# Neural-network predictions for possibly hypothetical materials (not first-principles results)

RbCrP2S7 (C2); ML-r²SCAN and HSE06; static dielectric constant: 8.3